Estimates from a network trained on simulations for materials that may not exist (not first-principles results).

ML-r2SCAN+rVV10 run on Ni(001) on LaScO3(001) (orthorhombic perovskite structure) (remark: this method failed a lab check) finished: work of separation (WoS) = 1.86 J/m^2